Source of all values: a machine-learned model estimating the named method's output, not calculations or measurements. Some random noise has been added.

In this work, the cumulative binding energy for the dopant-decorated vacancy N2SnV in silicon (remark: all defects neutral) at the ML-HSE06 level is 6.4 eV.
For the defect in Si (Fd-3m) made by adding an extra Fe atom between lattice sites to the vacancy-centred As2V cluster, the ML-HSE06 sequential binding energy (energy with which the preformed neutral cluster holds one further neutral interstitial) is 3.34 eV.
According to ML-HSE06, the association energy (energy released on pairing, with all species neutral) for Ni substituting for Ge and Ta at an interstitial site on neighbouring sites in SiGe equals about 2.1 eV.
Going by ML-HSE06, the pair binding energy (neutral charge states, negative if unbound) for the nearest-neighbour configuration of the B-on-Ge substitution and an interstitial Fe atom in SiGe (F-43m) should be 1.34 eV.
Q: What is the ML-HSE06 defect-defect binding energy for silicon with a substitutional N atom sitting right next to substitutional Ca (remark: all defects neutral)? A: 3.20 eV.
Using ML-HSE06, we find that the neutral binding energy (referenced to the two isolated neutral defects, positive if pairing is favoured) for Si (Fd-3m) containing one Pt atom in place of a host Si atom and a single Li interstitial as nearest neighbours is 1.54 eV.
The ML-HSE06 functional places the pair dissociation energy (energy needed to split the neutral pair into isolated neutral defects) for the Ba_Si substitutional defect with one Pd atom in an interstitial position as its nearest neighbour in SiGe at 2.34 eV.
In ML-HSE06, the trap binding energy (last interstitial only, all species neutral, positive if trapped) associated with an interstitial Mn atom held at a vacancy whose nearest neighbours include one As in Ge (Fd-3m) is 3.6 eV.
Based on ML-HSE06, the neutral complex binding energy for the nearest-neighbour configuration of interstitial Al and Na occupying one Si site in SiGe, ordered as zinc blende (the real alloy is random) is estimated at 4.8 eV.
Estimated binding energy (separated minus paired, all defects neutral) for a defect pair in SiGe with a single F atom replacing Ge next to interstitial Al (ML-HSE06): about 3.8 eV.
With exchange and correlation described by ML-HSE06, the incremental binding energy (separate cluster and interstitial minus the combined complex, all neutral) for the Ti_i defect trapped by a dopant-vacancy complex of composition Bi2V in Ge (Fd-3m) is 2.0 eV.
For the B-on-Si substitution in the first coordination shell of an interstitial B atom in SiGe, ordered as zinc blende (the real alloy is random), the neutral binding energy (referenced to the two isolated neutral defects, positive if pairing is favoured) expected from ML-HSE06 is 2.1 eV.
When the 1NN complex of Nb at an interstitial site with Pd occupying one Si site in SiGe, ordered as zinc blende (the real alloy is random) is treated with ML-HSE06, the neutral-pair binding energy (positive when the pair is more stable than its separate neutral parts) is about 2.1 eV.
Using ML-HSE06, we find that the binding energy of the added interstitial for interstitial Cu trapped by the SV cluster in germanium (remark: all defects neutral) is 3.25 eV.
